compound; symmetry; case; method; remark; result
Ba3 S8 V2; R-3m; Ba vacancy hopping, ion charge: 2, path: the easiest; ML-r²SCAN on a learned potential's paths; -; migration barrier 0.90 eV
Co4 Hf3 O12; C2/m; -; ML-r2SCAN meta-GGA; -; shear modulus 84 GPa
NbTa on amorphous HfO2; -; -; ML-r2SCAN meta-GGA; a learned potential made the glass; unrelaxed work of separation 3.24 J/m²
Li1 Ra1 S3 Y1(001) surface; Cmcm; -; an ML model of the study of adsorption in HSE06+D4 (starting from r²SCAN+rVV10's structures); -; adsorption energy of CO by HSE06+D4 -0.44 eV
Pnma YF3(010) on R-3c PrAlO3(10-14); -; -; ML-r²SCAN+rVV10 with HSE06 band edges; 4f levels left out; valence offset (film less substrate) -3.01 eV
As2 Cd3 Co2 Se9; I-43m; temperature: 300; ML-r2SCAN meta-GGA; -; mean lattice thermal conductivity with one isotope of each element at 300 K by the Boltzmann equation in r2SCAN 1.61 W/(m K)
NaNi3; Pm-3m; -; ML-r²SCAN, quasi-harmonic to first order; -; mean linear thermal expansion at 300 K by r2SCAN 17.3 10⁻⁶/K
CdS(10-10) contacted by YAu; -; -; ML-r²SCAN with HSE06 band edges; this method failed a lab check; electron barrier -0.14 eV
As1 C1 Ti2; P21/m; -; ML-r2SCAN meta-GGA; -; shear modulus 98 GPa
AgInGeSe4; I-4; -; ML-r²SCANh; -; electronic permittivity 6.90
Mg1 O5 Sn2; Cmcm; Al_Sn; ML-HSE06 hybrid DFT; further charges may be stable; transition level above valence band (+1/0) 0.92 eV
amorphous Si59La29Ta12 oxynitride with 23% N; -; -; ML-r2SCAN meta-GGA; a learned potential made the glass; predicted gap with tail states 3.15 eV
AgGaTeS; Cc; neutral Ag vacancy, Ag-rich; ML-r²SCAN+rVV10; -; formation energy 0.59 eV
Ga1 Ge1 O4 Rh1; Pnma; -; ML-r²SCANh; -; predicted band gap 2.11 eV
Ga1 Ge4 In1 K2; Cc; temperature: 300; ML-r2SCAN meta-GGA; -; mean lattice thermal conductivity with one isotope of each element at 300 K by the Boltzmann equation in r2SCAN 1.60 W/(m K)
Bi4 Cu7 Ga2 Ir2 O20; I222; -; ML-HSE06 hybrid DFT; -; predicted band gap 1.47 eV